ML-DD-RSH-CAM with spin-orbit coupling predicts that Ba3GaBiN12 in P21 has a predicted band gap of 2.60 eV.

ML-HSE predicts that RbNaCoGeO4 in C2/c has a predicted band gap of 3.45 eV.

ML-HSE predicts that Mo3Fe5P4 in Pm has a predicted band gap of 0.00 eV.

ML-HSE predicts that Ba3Sr4In4 in Immm, #71 has a predicted band gap of 0.00 eV.

ML-HSE gives C5H5Br2Ru in P-1, #2 a predicted band gap of 2.87 eV.

an ML model of an optimally tuned hybrid with spin-orbit coupling predicts that Cs3BiO3 in P2_13, #198 has a predicted band gap of 5.21 eV.

ML-HSE gives MgSnTe2 in R3m, #160 a predicted band gap of 1.07 eV.

ML-HSE predicts that ZnNiRh3Au3 in P2_1/m, #11 has a predicted band gap of 0.00 eV.

ML-HSE predicts that K3ErF6 in P21/c (remark: 4f levels left out) has a predicted band gap of 8.80 eV.

ML-GW (G0W0@r2SCAN) gives Be2Si2Sb3P in P222_1, #17 a predicted band gap of 1.13 eV.

ML-HSE gives Y2PbO in P4/nmm, #129 a predicted band gap of 0.00 eV.

ML-HSE predicts that PtTaSe5 in Cmcm has a predicted band gap of 0.00 eV.

ML-HSE gives Ca2Hf2O7 in P-1, #2 a predicted band gap of 5.44 eV.

ML-HSE gives K2RbPaPb2S6 in C2/m, #12 a predicted band gap of 2.62 eV.

ML-HSE06+D3 gives Ag2HgGeTe4 in I-4, #82 a predicted band gap of 0.60 eV.

ML-HSE predicts that Rb2SbCl3F2 in P-1, #2 has a predicted band gap of 4.77 eV.

ML-HSE predicts that Eu2Co17 in R-3m has a predicted band gap of 0.00 eV.

ML-DD-RSH-CAM with spin-orbit coupling gives CsIn3S5 in P2_1/c, #14 a predicted band gap of 3.56 eV.

ML-HSE gives HfMn4Fe2Ge2O12 in Imma, #74 a predicted band gap of 1.96 eV.

ML-HSE predicts that H12C12N3ClO5 in P-1, #2 has a predicted band gap of 3.01 eV.

ML-HSE predicts that Ta6MnTe6Se3 in P4/mmm, #123 has a predicted band gap of 0.00 eV.

ML-HSE gives Rb2LiAlP2 in Ibam a predicted band gap of 2.44 eV.

ML-DD-r2SCANH with spin-orbit coupling predicts that MgZnS2 in Pmn2_1, #31 has a predicted band gap of 4.66 eV.

ML-HSE gives Cs3FrTl2H6 in P-3m1, #164 a predicted band gap of 2.16 eV.

ML-GW (G0W0@HSE06) predicts that VAu2S4 in C2/m has a predicted band gap of 0.47 eV.

ML-DD-r2SCANH with spin-orbit coupling gives CaGa2Se4 in Cccm, #66 a predicted band gap of 3.11 eV.

ML-DD-RSH-CAM predicts that Li6Ca3MgTa2N8 in Pm, #6 has a predicted band gap of 4.49 eV.

ML-HSE predicts that (ThH4)2CuCl4·2H2O in P4_2/mnm, #136 has a predicted band gap of 2.78 eV.

ML-DD-r2SCANH with spin-orbit coupling gives CsKMgGeTe4 in I222, #23 a predicted band gap of 1.91 eV.

an ML model of an optimally tuned hybrid gives HgSbF7 in Pnma, #62 a predicted band gap of 6.74 eV.

ML-HSE gives Zn5Cr2O2(AsO4)4 in Ima2, #46 a predicted band gap of 3.43 eV.

ML-HSE predicts that Bi3InO6 in Cmc2_1, #36 has a predicted band gap of 3.18 eV.